## NbP (101) [I4_1md]/LaYO3 (110) [Pnma] stack
ML-r2SCAN+rVV10 with HSE06 band edges results
remark: this method failed a lab check
electron Schottky barrier: 2.78 eV

## YB2 (11-20) [P6/mmm]/P (010) [Cmce] stack
ML-r2SCAN+rVV10 with HSE06 band edges results
remark: this method failed a lab check
electron Schottky barrier: 0.23 eV

## Hf (0001) [P6_3/mmc]/SnTe (100) [Fm-3m] stack, coincidence cell 4
ML-r2SCAN+rVV10 with HSE06 band edges results
remark: this method failed a lab check
electron Schottky barrier: 0.32 eV

## Cu3Sn (100) [Pmmn]/Ge (111) [Fd-3m] stack
ML-r2SCAN+rVV10 with HSE06 band edges results
remark: this method failed a lab check
electron Schottky barrier: 0.66 eV

## Pt (110) [Fm-3m]/ScAlN2 (010) [Pmc2_1] [wurtzite (10-10)] stack
ML-r2SCAN+rVV10 with HSE06 band edges results
remark: this method failed a lab check
electron Schottky barrier: 2.73 eV

## ZrTe2 (0001) [P-3m1]/HfS3 (001) [P2_1/m] stack
ML-r2SCAN+rVV10 with HSE06 band edges results
remark: this method failed a lab check
electron Schottky barrier: 0.51 eV

## R-3m PdCoO2(01-12) on Ia-3 In2O3(100)
ML-r2SCAN+rVV10 with HSE06 band edges results
remark: this method failed a lab check
electron Schottky barrier: 0.07 eV

## Pm-3m Ti3AlN(111) on P-4m2 Ga2AsP(001) [zincblende (100)]
ML-r2SCAN+rVV10 with HSE06 band edges results
remark: this method failed a lab check
electron Schottky barrier: 1.04 eV